BiGaO3/K0.5Ag0.5TaO3 on SrHf0.5Ti0.5O3(001) / an ML model of a dielectric-dependent hybrid + SOC (remark: this method failed a lab check) / CBO (K<sub>0.5</sub>Ag<sub>0.5</sub>TaO<sub>3</sub> relative to BiGaO<sub>3</sub>) 0.0 eV
glassy Ni<sub>44</sub>W<sub>31</sub>Mo<sub>6</sub>N<sub>19</sub> / ML-r²SCAN (remark: a learned potential made the glass) / energy of formation 0.1 eV atom⁻¹
Mg<sub>23</sub>BeSb<sub>4</sub>As<sub>4</sub>Pd<sub>8</sub> in Pmm2 / ML-HSE06 / estimated band gap 0.0 eV
Ca3B2N4 in Cmce / ML-r²SCAN / K<sub>0</sub> 91 GPa
PdRuP<sub>2</sub> (palladium ruthenium phosphide) in Pmn2<sub>1</sub> / ML-r²SCAN / K<sub>0</sub> 188 GPa
TaMnGeO5 in C2/c, (001) surface, from the bulk band edges / ML-r²SCAN+U / E<sub>vac</sub> − E<sub>VBM</sub> 6.1 eV
BaIn<sub>2</sub>P<sub>2</sub> (barium indium phosphide) in P6<sub>3</sub>/mmc, phosphorus–indium anti-site defect pair, charge: 0 / ML-r²SCAN / total energy change on exchanging the positions of two nearby atoms 3.3 eV
glassy Ge<sub>20</sub>Si<sub>16</sub>Se<sub>64</sub> / an ML model of a learned potential / mass per unit volume 3.6 g/cm³
Ba<sub>6</sub>Cu<sub>4</sub>Sb<sub>2</sub>Pd<sub>17</sub> in P-31m / ML-r²SCAN / free-carrier plasma frequency 2.2 eV
intermetallic Ir<sub>4</sub>In<sub>3</sub>Mg in P4/mmm / ML-r²SCAN / shear modulus G 88 GPa
P6<sub>3</sub>/mmc BN (0001) deposited on R-3m KLaS<sub>2</sub> (0001) / ML-r²SCAN+rVV10 with HSE06 band edges / VBO (BN relative to KLaS<sub>2</sub>) -3.6 eV
KNa<sub>2</sub>As (potassium sodium arsenide) in Fm-3m / ML-r²SCAN / ε<sub>∞</sub> (r2SCAN) 6.5
film of I4/mmm NbPd<sub>3</sub> (112) on P6<sub>3</sub>/mcm Zr<sub>5</sub>Ge<sub>3</sub> (10-10) / ML-r²SCAN+rVV10 (remark: this method failed a lab check) / work of separation W<sub>sep</sub> 4.1 J/m²
C2H8INS in P21/c, H vacancy / ML-HSE06 (remark: further charges may be stable) / E(0/+) - E<sub>VBM</sub> 1.1 eV
glassy As<sub>20</sub>Te<sub>29</sub>S<sub>51</sub> / an ML model of a learned potential / mass per unit volume 3.9 g/cm³
ScGaCr2O6 in R3 / ML-r²SCAN+U / effective mass (holes) 6 m₀